# Machine-learning estimates for possibly hypothetical materials (not first-principles results)

When BaAl2TiN4(0001) surface in #166 is calculated with ML-r2SCAN, the ionization energy is 1.5 eV.

We ran ML-r²SCAN+rVV10 on the (011) surface plane of zinc phosphate (Zn3(PO4)2) in #14 and found that its ionization energy is 7.6 eV.

When CuMn2InSe4(110) surface in #31 is calculated with ML-r2SCAN, the ionization energy is 5.5 eV.

We ran ML-r2SCAN on the (1-11) surface of C15H13N3OS2 in P-1 and found that its ionization energy is 5.4 eV.

When Sr3Ge2O7(001) surface in #139 is calculated with ML-r2SCAN, the ionization energy is 3.8 eV.

When the (001) surface plane of rubidium dititanate (Rb2Ti2O5) in #12 is calculated with ML-r2SCAN, the ionization energy is 5.0 eV.

We ran ML-r²SCAN+rVV10 on LaYMgO4(013) surface in #62 and found that its ionization energy is 5.3 eV.

When the (001) surface plane of sodium beryllate (Na2BeO2) in #122 is calculated with ML-r2SCAN, the ionization energy is 3.0 eV.

When CdLa2O4(010) surface in #56 is calculated with ML-r2SCAN, the ionization energy is 5.0 eV.

We ran ML-r2SCAN on AgFeV2O7(001) surface in #2 and found that its ionization energy is 6.5 eV.

When MnIrF6(001) surface in #1 is calculated with ML-r2SCAN, the ionization energy is 7.3 eV.

When KTi2SbO6(012) surface in #25 is calculated with ML-r2SCAN, the ionization energy is 5.6 eV.

When the (110) surface of HoAgSe2 in I41md is calculated with ML-r²SCAN+rVV10 (remark: 4f levels left out), the ionization energy is 5.2 eV.

When Rb2AgSb(100) surface in #63 is calculated with ML-r²SCAN+rVV10, the ionization energy is 1.9 eV.

When the (100) surface plane of calcium orthostannate (Ca2SnO4) in #91 is calculated with ML-r2SCAN, the ionization energy is 4.9 eV.

We ran ML-r2SCAN on La3YAg4S8(1-10) surface in #2 and found that its ionization energy is 5.3 eV.

We ran ML-r2SCAN on Cs3Sr2PaO6(001) surface in #12 and found that its ionization energy is 1.7 eV.

When Mg7Ru2O9(10-11) surface in #162 is calculated with ML-r2SCAN, the ionization energy is 3.1 eV.

When Zn4In2As2O3F20(010) surface in #54 is calculated with ML-r²SCAN+rVV10, the ionization energy is 8.9 eV.

When the (0001) surface plane of sulfuryl fluoride (SO2F2) in #155 is calculated with ML-r2SCAN, the ionization energy is 9.0 eV.

When the (110) surface of DyAsO4 in P-421m is calculated with ML-r²SCAN+rVV10 (remark: 4f levels left out), the ionization energy is 7.6 eV.

We ran ML-r2SCAN on the (102) surface of MgCoSeO in I-42d and found that its ionization energy is 5.0 eV.

When RaHgTe2(001) surface in #140 is calculated with ML-r²SCAN+rVV10, the ionization energy is 5.5 eV.

When Y2ZrS5(111) surface in #62 is calculated with ML-r2SCAN, the ionization energy is 5.8 eV.